Estimated by a model fitted to DFT

| compound | method | remark | work of separation [J/m²] |
|---|---|---|---|
| YB₂ (101̄1)/AlInAs₂ (100) [zincblende (110)] | ML-predicted r²SCAN+rVV10 | this method failed a lab check: work of separation | 1.7 |
| PrOI (001)/Ba₃Nb₂O₈ (011̄2) | ML-predicted r²SCAN+rVV10 | - | 0.3 |
| Mg (0001)/YNiBi (100) | ML-predicted r²SCAN+rVV10 | this method failed a lab check: work of separation | 1.4 |
| Pm-3m PrMg(110) on P-3m1 MgI2(01-11) | ML-predicted r²SCAN+rVV10 | this method failed a lab check: work of separation | 0.7 |
| Ti₃AlN (111)/ZrNi₃ (0001) | ML-predicted r²SCAN+rVV10 | - | 4.1 |
| TaP (001)/Ni₃Sn₄ (100) | ML-predicted r²SCAN+rVV10 | - | 4.3 |
| BaMoO₃ (100)/CuAl₂ (110) | ML-predicted r²SCAN+rVV10 | - | 2.2 |
| film of Pb (111) on rutile-type IrO₂ (100) | ML-predicted r²SCAN+rVV10 | this method has passed no lab check, and failed one on pairs that react | 1.8 |
| Pd (110)/hexagonal ZnS (101̄0) | ML-predicted r²SCAN+rVV10 | this method failed a lab check: work of separation | 1.7 |
| MgCN₂ (011̄2)/Zn₂PN₃ (100) | ML-predicted r²SCAN+rVV10 | - | 0.6 |
| NaTmS₂ (0001)/BaO (100) | ML-predicted r²SCAN+rVV10 | - | 0.7 |
| WB (001)/Pd₂Si (101̄0) | ML-predicted r²SCAN+rVV10 | - | 3.5 |
| Fm-3m Cu(100) on Pm-3m PrHg(100) | ML-predicted r²SCAN+rVV10 | - | 2.6 |
| tetragonal YSi₂ (001)/Fe₃Si (111) | ML-predicted r²SCAN+rVV10 | - | 3.3 |
| Co₃O₄ (110)/Sr₂Nb₂O₇ (010) | ML-predicted r²SCAN+rVV10 | - | 1.2 |
| Pd (111)/Mo₃Ga (110) | ML-predicted r²SCAN+rVV10 | - | 4.7 |
| Fm-3m VN(100) on Fm-3m YSb(100) | ML-predicted r²SCAN+rVV10 | - | 1.1 |
| Fm-3m ThN(111) on C2/c ZrMo2O8(20-1) | ML-predicted r²SCAN+rVV10 | this method failed a lab check: work of separation | 4.4 |
| film of Ru (0001) on C49-type ZrSi₂ (001) | ML-predicted r²SCAN+rVV10 | this method has passed no lab check, and failed one on pairs that react | 4.3 |
| R32 Ni3S2(10-11) on P6222 NbGe2(10-10) | ML-predicted r²SCAN+rVV10 | - | 2 |
| ScTe (101̄0)/ThO₂ (111) | ML-predicted r²SCAN+rVV10 | this method failed a lab check: work of separation | 0.6 |
| TaSi₂ (0001)/Ti₂GaC (0001) | ML-predicted r²SCAN+rVV10 | - | 4.9 |
| TmAu (110)/PbI₂ (0001) [4H polytype] | ML-predicted r²SCAN+rVV10 | this method failed a lab check: work of separation | 0.8 |
| Ag₃Sn (100)/Ti₆Ge₅ (110) | ML-predicted r²SCAN+rVV10 | - | 2.1 |
| MgO₂H₂ (0001)/cubic CuI (111)B | ML-predicted r²SCAN+rVV10 | - | 0.2 |
| Hf₂Si (211)/Ti₂GaC (0001) | ML-predicted r²SCAN+rVV10 | - | 4.1 |
| Ni₂Si (001)/Fe₂B (001) | ML-predicted r²SCAN+rVV10 | - | 4.3 |
| Pt₂Te₃ (0001)/ScTe (101̄0) | ML-predicted r²SCAN+rVV10 | - | 0.3 |
| BaSiF₆ (112̄0)/AlAs (110) | ML-predicted r²SCAN+rVV10 | - | 0.3 |
| β-W (111)/ZrTe₂ (0001) | ML-predicted r²SCAN+rVV10 | - | 2.2 |
| PdGa (100)/Y₂Ti₂O₇ (100) | ML-predicted r²SCAN+rVV10 | this method failed a lab check: work of separation | 1 |
| Ta₃B₂ (100)/PtGe₂ (110) | ML-predicted r²SCAN+rVV10 | - | 3.4 |